Machine-learning estimates, not calculations

α-aluminum(III) oxide (space group R-3c, rhombohedral), defect pair of strontium incorporated on the aluminum sublattice and yttrium incorporated on the aluminum sublattice by ML-predicted hybrid DFT (HSE06) → pair binding energy for Fermi energy at the valence band edge (positive if bound) -0.03 eV
ZrSiO4 (space group I41/amd), Sb migration by the interstitial mechanism, zircon-type, charge +5 by surrogate DFT (r2SCAN) → migration barrier 1.81 eV
cadmium(II) telluride, migration of the O_Te–V_Te pair, 1+ charge state by estimated DFT (r2SCAN) → migration barrier 1.45 eV
β-trisilicon tetranitride, defect pair of the hydrogen interstitial and the lithium interstitial by ML-estimated hybrid DFT (HSE06) (remark: shallow levels aren't counted) → (0/2+) level relative to the valence band maximum 2.33 eV
elemental silicon, defect pair of silver at a substitutional site and tin at a substitutional site by ML-hybrid DFT (HSE06) → pair binding energy for Fermi energy at the conduction band edge (positive if bound) 0.29 eV
ordered Hf0.5Zr0.5O2 (space group Pc, monoclinic), defect pair of gallium incorporated on the hafnium sublattice and the copper interstitial, an ordered alloy by estimated hybrid DFT (HSE06) (remark: shallow levels aren't counted) → (0/+) level relative to the valence band maximum 2.66 eV
α-quartz silicon(IV) oxide (space group P3_221, trigonal), defect pair of fluorine incorporated on the oxygen sublattice and niobium incorporated on the silicon sublattice by surrogate hybrid DFT (HSE06) → pair binding energy for F_O⁺ + Nb_Si⁰ → (F_O-Nb_Si)⁺ (positive if bound) 0.95 eV
polar orthorhombic hafnium(IV) oxide, interstitial iron diffusion, 1+ charge state by ML-hybrid DFT (HSE06) → migration barrier 2.13 eV
germanium, defect pair of arsenic at a substitutional site and the potassium interstitial by ML-predicted hybrid DFT (HSE06) (remark: shallow levels aren't counted) → (0/2+) level's depth below the conduction band minimum 0.19 eV
hexagonal germanium(IV) oxide, defect pair of hafnium incorporated on the germanium sublattice and lutetium incorporated on the germanium sublattice by estimated hybrid DFT (HSE06) (remark: shallow levels aren't counted) → (-/0) level relative to the valence band maximum 2.07 eV
cubic diamond (carbon), defect pair of calcium at a substitutional site and zinc at a substitutional site by ML-hybrid DFT (HSE06) → pair binding energy for Fermi energy at the conduction band edge (positive if bound) -0.96 eV
cubic Y2O3 (space group Ia-3), Lu on Y's site next to interstitial Y by ML-estimated hybrid DFT (HSE06) → pair binding energy for neutral defects (positive if bound) 0.53 eV